A machine-learned model estimated all of the following values to approximate the stated functional; they are not calculations or measurements. Some random noise has been added.

Estimated binding energy of the complex (neutral defects, positive if bound) for a vacancy of Si next to Be on Hf's site in HfSiO4 (I41/amd) (estimated hybrid DFT (HSE06)): 2.8 eV.
Note on the Nb interstitial adjacent to a Bi substitutional on O in θ-Al2O3: E_b (energy cost of separating the pair) for neutral pair from neutral constituents with estimated hybrid DFT (HSE06) is 4.02 eV.
At the estimated r²SCAN+rVV10 level, the relaxed film-substrate work of separation for Cu (111) in contact with Ti-ended TiB2 (0001) across an interface containing fluorine at 2/3 monolayer coverage (remark: this method has passed no lab check, and failed one on pairs that react) is about 0.4 J m⁻².
When lithium replacing germanium next to sodium replacing germanium in rutile GeO<sub>2</sub> (P4<sub>2</sub>/mnm) is treated with estimated hybrid DFT (HSE06), the E<sub>bind</sub> for neutral defects (positive means attraction) is about -1.3 eV.
The estimated DFT (r2SCAN) functional places the interfacial work of separation for the Rh (001)/bixbyite-type In2O3 (110) interface after the addition of fluorine at a coverage of 0.95 ML (remark: not checked against measurements) at about 0.4 J m⁻².
With estimated hybrid DFT (HSE06), the Eb (neutral defects, isolated defects minus complex) for the complex formed by substitutional arsenic and an iron interstitial in elemental silicon is 0.3 eV.
Question: For an extra fluorine atom between lattice sites at the Si (111) face beneath a layer of Ta5Si3 (remark: an idealized interface), what is the interface segregation energy (referenced to the dopant inside the semiconductor, negative if the best interface site attracts it) in estimated DFT (r2SCAN)? Answer: about -1.1 eV.
With the estimated hybrid DFT (HSE06) functional, the binding energy (positive if they attract) (between neutral defects) for H on O's site next to interstitial Nb in cubic Sc2O3 (Ia-3) works out to about 1.4 eV.
Estimated hybrid DFT (HSE06) puts the pairing energy (positive = bound) for neutral pair from neutral constituents for the Ag_i-v_O associate in cubic Y2O3 at 3.12 eV.
Our estimated hybrid DFT (HSE06) estimate of the binding energy (positive if they attract) (between neutral defects) for Al on Si's site next to interstitial S in zinc-blende SiGe (F-43m, an ordered alloy) is 0.78 eV.
This section concerns Br on the S site adjacent to Hf in an interstitial position (Br_S–Hf_i) in cubic SZn, whose binding energy of the complex (> 0 is attractive) for neutral defects in estimated hybrid DFT (HSE06) is about 0.11 eV.
